A fitted model's guesses for materials that may not exist.

ML-r2SCAN meta-GGA run on ScMo2Ni in Immm, #71 finished: B = 172 GPa
ML-r2SCAN meta-GGA run on Zn6Po2OSr in Fm-3m, #225 finished: B = 56 GPa
ML-r2SCAN+rVV10 run on La4AgSe2O in P2/m, #10 finished: B = 70 GPa
ML-r2SCAN meta-GGA run on PdPt2Sn4 in C2/m, #12 finished: B = 109 GPa
ML-r2SCAN+U run on Mn3O(PO4)3 in P21/m, #11 finished: B = 71 GPa
ML-r2SCAN meta-GGA run on Ba2NiCd in P4/mmm, #123 finished: B = 25 GPa
ML-r2SCAN meta-GGA run on V2Rh2InSb in I-42d finished: B = 154 GPa
ML-r2SCAN meta-GGA run on Ca8FeSi2 in C2/m, #12 finished: B = 28 GPa
ML-r2SCAN meta-GGA run on Sr3MgGa3 in Cmcm, #63 finished: B = 33 GPa
ML-r2SCAN+rVV10 run on YInSe2 in C2/m, #12 finished: B = 33 GPa
ML-r2SCAN meta-GGA run on TeCo2In7 in I4/mmm, #139 finished: B = 63 GPa
ML-r2SCAN meta-GGA run on SrY4B in P6/mmm, #191 finished: B = 36 GPa
ML-r2SCAN meta-GGA run on Co6Bi2C in Cmmm, #65 finished: B = 120 GPa
ML-r2SCAN+rVV10 run on La3As4 in Fdd2 finished: B = 65 GPa
ML-r2SCAN meta-GGA run on Y2Ti3SnO10 in P1, #1 finished: B = 107 GPa
ML-r2SCAN+rVV10 run on (NH4)2PdBr6 in Fm-3m, #225 finished: B = 24 GPa
ML-r2SCAN meta-GGA run on ErCuSi in Cmcm, #63 finished: B = 106 GPa
ML-r2SCAN+rVV10 run on SrSb2O4 in C2/m, #12 finished: B = 24 GPa
ML-r2SCAN meta-GGA run on Ti6PdAl3 in R3m finished: B = 125 GPa
ML-r2SCAN meta-GGA run on Rh7PdZn6Te in P4mm finished: B = 185 GPa
ML-r2SCAN+U run on MgRuGaO4 in P4122 finished: B = 197 GPa
ML-r2SCAN meta-GGA run on Sr3AlSn3Si2 in P-62m finished: B = 45 GPa
ML-r2SCAN meta-GGA run on ZrTiB3 in Cmcm, #63 finished: B = 230 GPa
ML-r2SCAN meta-GGA run on Hf4ZrN4 in I4/m, #87 finished: B = 236 GPa
ML-r2SCAN meta-GGA run on ScSnGa in P-62m, #189 finished: B = 71 GPa
ML-r2SCAN meta-GGA run on KNaTa2O6 in R3m, #160 finished: B = 166 GPa
ML-r2SCAN+rVV10 run on C9H7FO2S in P-1, #2 finished: B = 10 GPa
ML-r2SCAN meta-GGA run on Zr6Al2Sb in P-62m, #189 finished: B = 109 GPa
ML-r2SCAN meta-GGA run on Ra2Al2OSe2Br2 in I4/mmm, #139 finished: B = 38 GPa
ML-r2SCAN meta-GGA run on Ta3Te2 in P-3m1, #164 finished: B = 46 GPa
ML-r2SCAN meta-GGA run on Rb2Ni3Se4 in Fddd finished: B = 25 GPa
ML-r2SCAN+U run on NaLi3Fe(C2O4)3 in C2/c finished: B = 33 GPa